Machine-learning estimates, not calculations

With ML-predicted hybrid DFT (HSE06), we obtain for the Ta(Ga)–Be(Ga) center in beta-Ga2O3 a binding energy (positive if they attract) (Be_Ga(-1) + Ta_Ga(+1) → Be_Ga–Ta_Ga(0)) of 0.59 eV.
Calculations on W on Hf's site next to interstitial Cu in HfO2 [Pca21] with surrogate hybrid DFT (HSE06) yield a binding energy (positive if they attract) (W_Hf(-2) + Cu_i(-1) → W_Hf–Cu_i(-3)) of 1.24 eV.
Calculations on tin interstitial migration in tungsten sulfide (WS2) [#194] (bulk 2H, charge state +2) with ML-DFT (r2SCAN) yield a migration barrier of 1.5 eV.
Calculations on bismuth interstitial migration in lanthanum aluminum oxide (LaAlO3) [#167] (rhombohedral, charge state +3) with surrogate DFT (r2SCAN) yield a migration barrier of 1.71 eV.
With ML-predicted hybrid DFT (HSE06), we obtain for the O(N)–Al(B) center in cubic BN (remark: shallow levels aren't counted) a transition level above valence band (+1/-1) of 4.87 eV.
With surrogate hybrid DFT (HSE06), we obtain for the F(i)–N(O) center in wurtzite ZnO [#186] a binding energy (positive if they attract) (N_O(+3) + F_i(+1) → N_O–F_i(+4)) of 2.21 eV.
With ML-predicted DFT (r2SCAN), we obtain for Zr migration by the interstitial mechanism in SiC [P63mc] (4H, charge +1) a migration barrier of 2.27 eV.
Calculations on the Cl(i)–W(In) center in bixbyite In2O3 with ML-hybrid DFT (HSE06) yield a binding energy (positive if they attract) (W_In(+3) + Cl_i(+1) + 2 e⁻ → W_In–Cl_i(+2)) of -0.29 eV.